Estimated by a model fitted to DFT

At the surrogate r2SCAN+rVV10 level, BaMg₂As₂(0001) (P3̄m1) covered by GaAs(111)B (F4̄3m) shows a W_sep of 1.28 J m⁻².
According to surrogate r2SCAN+rVV10, Tl(0001) bonded to La₂O₃(0001) (remark: this method failed a lab check: a work of adhesion's change between two substrates) has a W_sep of 0.46 J m⁻².
According to surrogate r2SCAN+rVV10, CsN₃(110) (I4/mcm) covered by NbN(101̄1) (P6̄m2) (remark: this method failed a lab check: work of separation) has a W_sep of 0.86 J m⁻².
At the surrogate r2SCAN+rVV10 level, In(101) (I4/mmm) covered by Ga(111) (Cmce) shows a W_sep of 1.21 J m⁻².
According to surrogate r2SCAN+rVV10, TbMg(100) (Pm3̄m) covered by Ti₅Te₄(110) (I4/m) has a W_sep of 1.85 J m⁻².
According to surrogate r2SCAN+rVV10, TiN(001) bonded to Y₂Si₂O₇(111) (remark: this method failed a lab check: a work of adhesion's change between two substrates) has a W_sep of 0.95 J m⁻².
According to surrogate r2SCAN+rVV10, P63/mmc Mg(0001) on P42/nmc Nb4O5(100) has a W_sep of 2.06 J m⁻².
According to surrogate r2SCAN+rVV10, Nb₄O₅(100) (P4₂/nmc) covered by CoAl(110) (Pm3̄m) has a W_sep of 3.46 J m⁻².
At the surrogate r2SCAN+rVV10 level, Pd₂Ge(101̄0) (P6̄2m) covered by YbHg(110) (Pm3̄m) shows a W_sep of 2.73 J m⁻².
At the surrogate r2SCAN+rVV10 level, VTc(111) (Pm3̄m) covered by Ru(0001) (P6₃/mmc) shows a W_sep of 5.24 J m⁻².
At the surrogate r2SCAN+rVV10 level, Bi₂GeO₅(110) (Cmc2₁) covered by Co(100) (Fm3̄m) (remark: this method failed a lab check: work of separation) shows a W_sep of 1.02 J m⁻².
According to surrogate r2SCAN+rVV10, NbGa₃(101) (I4/mmm) covered by TaTe₂(201̄) (C2/m) has a W_sep of 1.1 J m⁻².